compound & symmetry & case & theory & result \\
\hline
Rh6Ru8Co8Si7 & Fm-3m & - & ML-r2SCAN meta-GGA & predicted E_g 0.00 eV \\
cubic CuScSrBa2 & Fm-3m, no. 225 & (1 1 0) surface & ML-r2SCAN meta-GGA & workfunction 2.48 eV \\